These calculated values have been blurred a little, so none is exact

According to approximate r2SCAN, mobile interstitial In carrying total charge +1 in Si [Fd-3m] (diamond-cubic) has a migration barrier (in all three dimensions) of 0.92 eV.
At the approximate HSE06 level, Cu(i) [+1] in zinc-blende CdTe shows a migration barrier (in all three dimensions) of 0.18 eV.
According to approximate HSE06, Si at a site normally held by Al in the first coordination shell of substitutional Be on the Al site in wurtzite AlN [P63mc] has a binding energy (positive if they attract) (Be_Al(0) + Si_Al(+1) → Be_Al–Si_Al(+1)) of 0.48 eV.
According to approximate r2SCAN, vacancy-assisted Cr on Ti sites (with V_Ti) in TiSi2 (C54) has a migration barrier (along [0 1 1]) of 4.24 eV.